README: all listed values are machine-learned estimates of what the stated method would give and should not be cited as calculations or measurements. Some random noise has been added.

The estimated hybrid DFT (HSE06) number for the binding energy (positive if they attract) (between neutral defects) of the bismuth–platinum complex (BiO–PtAl) in θ-Al2O3 is 2.08 eV.
Note on Al(111)/calcium hexaboride-type LaB₆(111) with 4.5 atoms of F per square nanometre between film and substrate (remark: this method has passed no lab check, and failed one on pairs that react): relaxed separation work (lower of the values for leaving the impurity on the film or on the substrate) with estimated r²SCAN+rVV10 is 0.8 J m-2.
Turning to the selenium-copper pair (SeSi–CuGe) in zinc-blende Si$_{0.5}$Ge$_{0.5}$ (an ordered alloy), the estimated hybrid DFT (HSE06) binding energy (positive if bound) for neutral defects amounts to about 2.38 eV.
For a system consisting of Au(111) in contact with Co-terminated FeSi-type CoSi(111) across an interface containing 9.0e14 atoms/cm² of B (remark: not checked against measurements), the estimated DFT (r2SCAN) work of separation (relaxed separated slabs minus the joined interface, per unit area, with the impurity on its preferred side) is about 1.5 J m-2.
Estimated DFT (r2SCAN) puts the interface segregation energy (referenced to the dopant inside the semiconductor, negative if the best interface site attracts it) for a single Nb interstitial at the boundary between SiGe₃(001) and a film of Ta₀.₈Zr₀.₂O₂.₄ (remark: an idealized interface; a learned potential made the glass) at about -4.2 eV.
For the E_bind (neutral pair from neutral constituents, positive = bound) for a platinum dopant on a silicon site adjacent to a vanadium interstitial defect in zinc-blende Si0.5Ge0.5 (an ordered alloy), the estimated hybrid DFT (HSE06) value is 2.0 eV.
The estimated DFT (r2SCAN) prediction for the work of adhesion (energy per area to part the interface into relaxed surfaces, leaving the impurity where the energy is lower) of Pb(111) in contact with X1 oxyorthosilicate-type La₂SiO₅(100) across an interface containing a sheet density of 5.7e14 O atoms per cm² (remark: not checked against measurements) is about 0.6 J m-2.
The estimated hybrid DFT (HSE06) functional places the pairing energy for neutral defects (positive if bound) for the aluminum-hydrogen pair (Al_{i}–H_{i}) in germanium at 1.6 eV.
The entry for Ir(001) on rhombohedral perovskite-type LaAlO₃(11-20) with 4.9 atoms/nm² of O trapped beneath the film (remark: not checked against measurements) records the estimated DFT (r2SCAN) interfacial work of separation (both surfaces relaxed, impurity retained by the one that binds it more strongly) as 1.26 J m-2.
